ML estimates for materials that may not exist.

ML-r2SCAN+rVV10 gives RhSiSe4 (C2/m) a predicted fundamental gap including spin–orbit effects of 0.0 eV.